Machine-learning estimates for real and hypothetical materials (not first-principles results)

[ML-r2SCAN+U] AcCoTeO₆ (P6₃/mmc, no. 194): total (electronic + ionic) dielectric constant = 11.7
[ML-r2SCAN] Cs₃(B₁₂H₁₂)Br (R3̄m, no. 166): total (electronic + ionic) dielectric constant = 5.53
[ML-r2SCAN and r2SCAN+rVV10] Cd₂SiTe₂Se₂ (P2₁/m, no. 11): total (electronic + ionic) dielectric constant = 10.5
[ML-r2SCAN] potassium triborate (Pna2₁, no. 33): total (electronic + ionic) dielectric constant = 5.34
[ML-r2SCAN] BaMgZr₂B₄O₁₂ (R3̄, no. 148): total (electronic + ionic) dielectric constant = 12.6
[ML-r2SCAN+U and HSE06] Dy₂SrMnO₆ (P2₁/c, no. 14): total (electronic + ionic) dielectric constant = 18.8
[ML-r2SCAN and r2SCAN+rVV10] TlSbO₃ (P3̄1c, no. 163): total (electronic + ionic) dielectric constant = 11.2
[ML-r2SCAN] BaSn2O5 (Cmcm): total (electronic + ionic) dielectric constant = 14.3
[ML-r2SCAN] NaZnBO₃ (P2₁/c, no. 14): total (electronic + ionic) dielectric constant = 6.48
[ML-r2SCAN and r2SCAN+rVV10] C14H9Cu2N5S2 (P1): total (electronic + ionic) dielectric constant = 4.70
[ML-r2SCAN] NaHgPO₄ (P4̄2₁m, no. 113): total (electronic + ionic) dielectric constant = 8.2
[ML-r2SCAN+U and HSE06] La₂Te₂WO₁₀ (P2₁/c, no. 14): total (electronic + ionic) dielectric constant = 18.0
[ML-r2SCAN and r2SCAN+rVV10] ordered CdTe₀.₇₅Se₀.₂₅ (P4̄3m, no. 215): total (electronic + ionic) dielectric constant = 10.5
[ML-r2SCAN and r2SCAN+rVV10] Sr2AuSb (Fm-3m): total (electronic + ionic) dielectric constant = 30.5
[ML-r2SCAN and PBEsol+U] nitrogen(IV) oxide (P1̄, no. 2): total (electronic + ionic) dielectric constant = 4.96
[ML-r2SCAN+U and HSE06] beryllium chromite (Fd3̄m, no. 227): total (electronic + ionic) dielectric constant = 9.0
[ML-r2SCAN] KSn(SeO₄)F (P1̄, no. 2): total (electronic + ionic) dielectric constant = 9.0
[ML-r2SCAN+U and HSE06] Ti₂SnO₆ (Imma, no. 74): total (electronic + ionic) dielectric constant = 50.4
[ML-r2SCAN] NaFeO₃ (R3̄, no. 148): total (electronic + ionic) dielectric constant = 13.4
[ML-r2SCAN] C₄H₅N₃ (Cmc2₁, no. 36): total (electronic + ionic) dielectric constant = 3.62
[ML-r2SCAN+U and HSE06] Li₃FeSiO₅ (Cmcm, no. 63): total (electronic + ionic) dielectric constant = 7.8
[ML-r2SCAN] Ca₃YRhO₆ (R3̄c, no. 167): total (electronic + ionic) dielectric constant = 16.2
[ML-r2SCAN and r2SCAN+rVV10] Cs₂HgS (Fm3̄m, no. 225): total (electronic + ionic) dielectric constant = 11.3
[ML-r2SCAN and r2SCAN+rVV10] La₂ScTiS₆ (P2₁/c, no. 14): total (electronic + ionic) dielectric constant = 23.0
[ML-r2SCAN+U and HSE06] VAsO4 (C2/m): total (electronic + ionic) dielectric constant = 11.3
[ML-r2SCAN+U, with HSE06's ε∞] Mn₃PtO₈ (Pm, no. 6): total (electronic + ionic) dielectric constant = 13.1
[ML-r2SCAN+U and HSE06] Y₄Ru₃RhO₁₄ (C2, no. 5): total (electronic + ionic) dielectric constant = 19.2
[ML-HSEsol] Ag₃InS₃ (P2₁/c, no. 14): total (electronic + ionic) dielectric constant = 12.5
[ML-r2SCAN+U and HSE06] YCrS₃ (Pnma, no. 62): total (electronic + ionic) dielectric constant = 17.6
[ML-r2SCAN+U and PBEsol+U] Ca₃Mn₂V₃O₁₂ (I4₁/a, no. 88): total (electronic + ionic) dielectric constant = 17.2
[ML-r2SCAN] Rb2Mg2TiF10 (Pccn): total (electronic + ionic) dielectric constant = 7.1
[ML-r2SCAN+rVV10] CdIn3PTe4 (P1): total (electronic + ionic) dielectric constant = 12.1